All values below are estimates from a machine-learned model of what the named method would give, not calculations or measurements. Some random noise has been added.

As for Be occupying one Ge site at the Ge(111) face beneath a layer of TiSi (remark: an idealized interface), the best-site segregation energy (interface minus semiconductor interior) with ML-predicted DFT (r2SCAN) comes out at -0.74 eV.
The ML-predicted hybrid DFT (HSE06) prediction for the E_bind for neutral pair from neutral constituents (energy released on pairing) of the Al(i)-Na(i) complex in CuAu-type InGaAs2 (ordered alloy) is 0.80 eV.
For a system consisting of the complex formed by a vacant O site and Hf replacing Sn in rutile SnO2, the ML-predicted hybrid DFT (HSE06) E_bind (neutral pair from neutral constituents, isolated defects minus complex) is 0.2 eV.
Q: What is the ML-predicted DFT (r2SCAN) segregation energy per dopant atom for PtZn on Si(100) with one Ti atom in an interstitial position at the interface (remark: an idealized interface)? A: -1.9 eV.
Modelling the Sb–W complex (Sb(O)–W(i)) in beta-gallium oxide (C2/m, #12) with ML-predicted hybrid DFT (HSE06), one finds that the E_bind (neutral pair from neutral constituents, energy released on pairing) is 2.2 eV.
Method: ML-predicted DFT (r2SCAN); property: segregation energy (minimum dopant energy over interface sites minus its energy within the semiconductor); structure: one C atom in place of a host Ge atom at the boundary between Ge(111) and a film of TiSi (remark: an idealized interface); value: about -1.0 eV.
Modelling the dopant-decorated vacancy As3V in diamond-cubic Ge (Fd-3m) after capturing interstitial Zn (remark: all defects neutral) with ML-predicted hybrid DFT (HSE06), one finds that the binding energy of the added interstitial is 4.0 eV.
The ML-predicted r2SCAN+rVV10 prediction for the work of separation of a film of Cu(001) on VSi-terminated V<sub>3</sub>Si(001) with O at 13.8 atoms per nm² at the interface (remark: this method has passed no lab check, and failed one on pairs that react) is 1.2 J m-2.
Turning to the nickel-chlorine pair (Niᵢ–Clᵢ) in Ge (germanium), the ML-predicted hybrid DFT (HSE06) binding energy (positive if they attract) (between neutral defects) amounts to 0.40 eV.
In this work, the relaxed film-substrate work of separation for LaPO<sub>4</sub>(010) coated with Rh(001), with a sheet density of 7.0e14 P atoms per cm² at the boundary (remark: this method failed a lab check: a work of adhesion's change between two substrates) at the ML-predicted r2SCAN+rVV10 level is 0.4 J m-2.
This section concerns an interface between Li (bcc) and SiGe(100) containing the Fe_i defect (remark: an idealized interface), whose best-site segregation energy in ML-predicted DFT (r2SCAN) is -1.58 eV.
We consider Bi on a host lattice site at the interface of Ge(111) with an overlayer of MoAl<sub>5</sub> (remark: an idealized interface), for which the ML-predicted DFT (r2SCAN) bulk-to-interface segregation energy is -1.54 eV.
For a vacancy whose nearest neighbours include three As in Si with an extra Ti atom between lattice sites attached, the ML-predicted hybrid DFT (HSE06) attachment energy (one extra neutral interstitial joining a neutral cluster, positive if bound) is 2.3 eV.
ML-predicted hybrid DFT (HSE06) puts the binding energy (positive if they attract) (between neutral defects) for a Mn–F defect pair (Mn<sub>Ge</sub>–F<sub>i</sub>) in zincblende SiGe (chemically ordered alloy) at 1.0 eV.
Using ML-predicted hybrid DFT (HSE06), we find that the binding energy of the added interstitial for an extra Ni atom between lattice sites attached to a monovacancy with three Te substituted in its first shell in germanium (Ge) (remark: all defects neutral) is about 1.8 eV.
